Values estimated by a neural network:

| Formula | Symmetry | Theory | Formation energy [eV/atom] |
|---|---|---|---|
| OsIrSiP7 | Pc | ML-r²SCAN | -0.53 |
| Na₂(NH₃)₈Te₂ | C2/m, monoclinic | ML-r2SCAN+rVV10 | -0.39 |
| BaCaHgS₃ | Pnma, orthorhombic | ML-HSE | -1.60 |
| K(H₂S)(SeH) | C2/m, monoclinic | ML-r2SCAN+rVV10 | -0.52 |